1. monoclinic Y<sub>16</sub>CoBi<sub>10</sub>TeN<sub>2</sub> in Cm, no. 8: ML-r²SCAN+rVV10 stiffness coefficient c<sub>11</sub> 112 GPa
2. SrRh2Zn2 in Cmmm: ML-DFT-r2SCAN stiffness coefficient c<sub>11</sub> 146 GPa
3. YAu6P4 in Imm2: ML-DFT-r2SCAN stiffness coefficient c<sub>11</sub> 142 GPa
4. orthorhombic CaMg<sub>4</sub>Ti<sub>3</sub>Zn<sub>4</sub>In<sub>4</sub> in Pmmm, no. 47: ML-DFT-r2SCAN stiffness coefficient c<sub>11</sub> 126 GPa